Values estimated by a neural network for real and hypothetical materials

1. crystalline RuZn deposited on amorphous Al2O3, interfacial oxygen 2 nm⁻²: ML-r2SCAN (remark: a learned potential made the glass; this method failed a lab check) effective work function of the metal on the dielectric 5.03 eV
2. crystalline CdC deposited on amorphous Al2O3: ML-r2SCAN (remark: a learned potential made the glass; this method failed a lab check) effective work function of the metal on the dielectric 3.99 eV
3. Ba3Ir deposited on amorphous Al2O3, interfacial oxygen 7 nm⁻²: ML-r2SCAN (remark: a learned potential made the glass; this method failed a lab check) effective work function of the metal on the dielectric 3.28 eV
4. Ir3Nb deposited on amorphous Al2O3, interfacial oxygen 2 nm⁻²: ML-r2SCAN (remark: a learned potential made the glass; this method failed a lab check) effective work function of the metal on the dielectric 4.89 eV
5. AuCd3 deposited on amorphous ZrO2, interfacial oxygen 7 nm⁻²: ML-r2SCAN (remark: a learned potential made the glass; this method failed a lab check) effective work function of the metal on the dielectric 5.24 eV
6. Hf3Sr deposited on amorphous SiO2: ML-r2SCAN (remark: a learned potential made the glass; this method failed a lab check) effective work function of the metal on the dielectric 2.88 eV
7. Al3Fe deposited on amorphous HfSiO4: ML-r2SCAN (remark: a learned potential made the glass; this method failed a lab check) effective work function of the metal on the dielectric 3.93 eV
8. Sn3Al deposited on amorphous ZrO2, interfacial oxygen 4.5 nm⁻²: ML-r2SCAN (remark: a learned potential made the glass; this method failed a lab check) effective work function of the metal on the dielectric 4.06 eV